Machine-learning estimates for materials that may not exist (not first-principles results).

ML-r²SCAN+rVV10 predicts that Pt (001) in contact with N-terminated Ta$_{2}$N (11−21) (remark: this method failed a lab check) has a work of separation of 3.49 J/m2.

ML-r²SCAN+rVV10 gives TiN(001) on Al2O3(11−20) (corundum structure) (remark: this method failed a lab check) a work of separation of 1.14 J/m2.

ML-r²SCAN+rVV10 gives Cu(001) on Ti-ended TiB2(0001) (aluminium diboride structure) (remark: this method failed a lab check) a work of separation of 4.44 J/m2.

ML-r²SCAN+rVV10 predicts that Au (001) in contact with ZnWO$_{4}$ (010) (remark: this method failed a lab check) has a work of separation of 0.62 J/m2.

ML-r²SCAN+rVV10 gives Os (0001) in contact with Nb$_{2}$C (0001) (remark: this method failed a lab check) a work of separation of 6.15 J/m2.

ML-r²SCAN+rVV10 gives Cu (001) in contact with Ti-terminated Ti$_{2}$AlC (0001) (remark: this method failed a lab check) a work of separation of 4.32 J/m2.

ML-r²SCAN+rVV10 predicts that Ca (001) in contact with Li-terminated LiAlO$_{2}$ (101) (remark: this method failed a lab check) has a work of separation of 0.83 J/m2.

ML-r²SCAN+rVV10 predicts that Re (0001) in contact with NaF (110) (remark: this method failed a lab check) has a work of separation of 0.63 J/m2.

ML-r²SCAN+rVV10 gives CuPd(110) on ZrSi(111) (FeB structure) (remark: this method failed a lab check) a work of separation of 3.58 J/m2.

ML-r²SCAN+rVV10 gives Cr (110) in contact with ReO$_{3}$ (110) (remark: this method failed a lab check) a work of separation of 3.03 J/m2.

ML-r²SCAN+rVV10 gives RuAl (110) in contact with PdSi (011) (remark: this method failed a lab check) a work of separation of 3.36 J/m2.

ML-r²SCAN+rVV10 gives Li (110) in contact with Mo$_{2}$N (001) (remark: this method failed a lab check) a work of separation of 2.18 J/m2.

ML-r²SCAN+rVV10 gives RuAl (110) in contact with Al-terminated Ta$_{2}$AlC (0001) (remark: this method failed a lab check) a work of separation of 4.21 J/m2.

ML-r²SCAN+rVV10 predicts that Hf (0001) in contact with NiGe (210) (remark: this method failed a lab check) has a work of separation of 3.60 J/m2.

ML-r²SCAN+rVV10 predicts that NiAl(110) on VC(001) (rock salt structure) (remark: this method failed a lab check) has a work of separation of 2.21 J/m2.

ML-r²SCAN+rVV10 gives Pt$_{3}$Sn (111) in contact with TaC (110) (remark: this method failed a lab check) a work of separation of 3.89 J/m2.

ML-r²SCAN+rVV10 predicts that Pd (001) in contact with Co-terminated CoSi (111) (remark: this method failed a lab check) has a work of separation of 4.01 J/m2.

ML-r²SCAN+rVV10 predicts that Pt (111) in contact with ZrSi$_{2}$ (001) (remark: this method failed a lab check) has a work of separation of 4.64 J/m2.

ML-r²SCAN+rVV10 gives CuZn (110) in contact with CaSnO$_{3}$ (001) (remark: this method failed a lab check) a work of separation of 1.43 J/m2.

ML-r²SCAN+rVV10 predicts that Al(001) on O-ended PtCoO2(0001) (delafossite structure) (remark: this method failed a lab check) has a work of separation of 4.35 J/m2.

ML-r²SCAN+rVV10 gives Y(0001) on B2O3(01−11) (trigonal boria structure) (remark: this method failed a lab check) a work of separation of 1.22 J/m2.

ML-r²SCAN+rVV10 predicts that V(110) on AlPO4(10−12) (berlinite structure) (remark: this method failed a lab check) has a work of separation of 1.77 J/m2.

ML-r²SCAN+rVV10 gives Bi (0001) in contact with Ta$_{2}$O$_{5}$ (111) (remark: this method failed a lab check) a work of separation of 0.31 J/m2.

ML-r²SCAN+rVV10 gives Ca (001) in contact with MgSiN$_{2}$ (100) (remark: this method failed a lab check) a work of separation of 1.84 J/m2.

ML-r²SCAN+rVV10 predicts that Ru(0001) on Ga2O3(010) (β-gallia structure) (remark: this method failed a lab check) has a work of separation of 2.42 J/m2.

ML-r²SCAN+rVV10 predicts that Pt(001) on YTaO4(010) (M′-fergusonite structure) (remark: this method failed a lab check) has a work of separation of 0.85 J/m2.

ML-r²SCAN+rVV10 gives Mo (110) in contact with ReO$_{3}$ (110) (remark: this method failed a lab check) a work of separation of 2.85 J/m2.

ML-r²SCAN+rVV10 predicts that TiN(001) on Ta2Si(112) (CuAl2 structure) (remark: this method failed a lab check) has a work of separation of 2.49 J/m2.

ML-r²SCAN+rVV10 gives Os (0001) in contact with V-terminated V$_{2}$AlC (0001) (remark: this method failed a lab check) a work of separation of 6.35 J/m2.

ML-r²SCAN+rVV10 gives Ag (111) in contact with Ti-terminated Ti$_{5}$Si$_{3}$ (0001) (remark: this method failed a lab check) a work of separation of 2.32 J/m2.

ML-r²SCAN+rVV10 gives Pb (111) in contact with ZnO (11−20) (remark: this method failed a lab check) a work of separation of 0.71 J/m2.

ML-r²SCAN+rVV10 predicts that Bi(0001) on PbF2(111) (fluorite structure) (remark: this method failed a lab check) has a work of separation of 0.27 J/m2.